Task: estimate the ML-r²SCAN result for Ba2Mg16In [P21/m].
Answer: room-temperature resistivity 38.4 micro-ohm cm

Task: estimate the ML-r2SCAN+rVV10 result for the TiC(100)/1L-SnS junction.
Answer: unrelaxed work of separation W_sep 0.70 J m-2

Task: estimate the ML-r²SCAN result for the (1 0 0) Nb4Co2O surface [Fd-3m].
Answer: surface energy per unit area 2.73 J m-2

Q: What does ML-r²SCAN give for Sr2HgZrS5 [Cmc21]?
A: The static εr is 32.7.

Q: What does ML-r²SCAN give for Ba3Ge2Zn2 [Immm]?
A: The bulk modulus is 33.0 GPa.

Q: What does ML-r²SCAN give for non-crystalline aluminum titanium hafnium oxide (Ti/(Al+Ti+Hf) = 0.18, Hf/(Al+Ti+Hf) = 0.09) (remark: a learned potential made the glass)?
A: The static dielectric constant ε0 is 12.3.

Task: estimate the ML-HSE06 with spin–orbit coupling result for Zn0.1875Cd0.8125Te/CdSe0.5625Te0.4375 on CdTe(001) (remark: this method failed a lab check).
Answer: valence band step from CdSe0.5625Te0.4375 to Zn0.1875Cd0.8125Te 0.20 eV

Q: What does ML-r2SCAN+rVV10 with HSE06 band edges give for I41/amd Sn(100) on F-43m GaAs(110) (remark: this method failed a lab check)?
A: The φBn is 0.87 eV.

Task: estimate the ML-r2SCAN+rVV10 result for the (11-22) surface of Y9Mg3Ti4Bi17 [P63/mcm].
Answer: work function φ 4.03 eV

Q: What does ML-r²SCAN give for Ca and Ti on each other's sites in CaTiO3 [Cmcm] (charge: 0)?
A: The antisite pair formation energy (nearby sites) is 3.52 eV.

Task: estimate the ML-r2SCAN+rVV10 result for a rhombohedral Sb(0001)/cubic HfN(100) junction (remark: this method failed a lab check).
Answer: work of separation 1.15 J m-2

Task: estimate the ML-r²SCAN result for the (101) surface of CoIr [Pmma].
Answer: work function φ 4.85 eV

Task: estimate the ML-r2SCAN+rVV10 result for Al2Fe4NiSnO12 [P1].
Answer: bulk modulus 205 GPa

Task: estimate the ML-HSE06 result for the (1 0 -1) ordered Ge0.5Si0.5As surface [P2/m] (from the bulk band edges).
Answer: E_vac − E_VBM 5.28 eV

Task: estimate the ML-r²SCAN result for SrAuHg4 [P-6].
Answer: room-temperature resistivity 60 micro-ohm cm

Q: What does ML-r2SCAN+rVV10 give for non-crystalline lanthanum niobium aluminum oxide (Nb/(La+Nb+Al) = 0.23, Al/(La+Nb+Al) = 0.23) (remark: a learned potential made the glass)?
A: The energy of formation ΔEf is -3.46 eV/atom.

Q: What does ML-HSE06 with spin–orbit coupling give for In0.5Ga0.5P/GaAs0.5625P0.4375 on GaAs(001) (remark: this method failed a lab check)?
A: The valence band step from GaAs0.5625P0.4375 to In0.5Ga0.5P is -0.33 eV.

Q: What does ML-r2SCAN+rVV10 give for monolayer ZrNCl on Cu(110)?
A: The unrelaxed work of separation W_sep is 0.51 J m-2.

Task: estimate the ML-r2SCAN with HSE06 band edges result for interstitial H in TlAs3O9 [C2/c] (in the growth that favours it most) (remark: further charges may be stable).
Answer: formation energy for EF in the middle of the band gap -0.37 eV

Q: What does ML-r2SCAN+rVV10 with HSE06 band edges give for C2/c Lu2SiO5(20-1) on Fm-3m GeTe(110)?
A: The valence band step from GeTe to Lu2SiO5 is -4.04 eV.

Q: What does ML-r2SCAN+rVV10 give for non-crystalline HfLaON (31.3 at.% Hf, 3.5 at.% La, 60 at.% O and 5.2 at.% N) (remark: a learned potential made the glass)?
A: The energy of formation ΔEf is -3.58 eV/atom.

Q: What does ML-HSE06 give for MgCuO2 [P4/m]?
A: The ε∞ is 4.19.

Q: What does ML-HSE06 give for Ag on In's site in K2LiInAs2 [Cmce] (remark: further charges may be stable)?
A: The (-/0) charge transition level above the VBM is 0.37 eV.

Task: estimate the ML-r²SCAN result for As in Cu at 800 K.
Answer: Gibbs energy of GB segregation -0.58 eV

Q: What does ML-r2SCAN+U give for V7Mo3O18 [P42/mcm]?
A: The predicted band gap is 0.11 eV.

Task: estimate the ML-r2SCAN+rVV10 with HSE06 band edges result for a C substitutional on Sb in SbAs3Se6 [P21/m] (in the growth limit that most favours this defect) (remark: further charges may be stable).
Answer: formation energy for EF in the middle of the band gap 2.06 eV

Q: What does ML-r2SCAN with HSE06 band edges give for P on In's site in In3GaO6 [R-3] (in the growth that favours it most) (remark: further charges may be stable)?
A: The formation energy for EF in the middle of the band gap is -0.97 eV.

Task: estimate the ML-HSE06 with spin–orbit coupling result for Al0.4375Ga0.5625Sb/In0.1875Al0.8125As0.1875Sb0.8125 on Zn0.6875Cd0.3125Te(110) (remark: this method failed a lab check).
Answer: valence band step from In0.1875Al0.8125As0.1875Sb0.8125 to Al0.4375Ga0.5625Sb 0.24 eV

Task: estimate the ML-r²SCAN result for MgAl2Ti2O8 [Cmce].
Answer: r2SCAN high-frequency relative permittivity 3.68

Q: What does ML-r²SCAN give for the ScRh/GaN(000-1) interface?
A: The interfacial energy σ is 1.29 J m-2.

Q: What does ML-r²SCAN give for Ta3Tl2C2 [P4/mmm]?
A: The formation energy is -0.26 eV/atom.

Task: estimate the ML-r²SCAN result for amorphous In18Si35Se47 (remark: a learned potential made the glass).
Answer: static dielectric constant ε0 14.1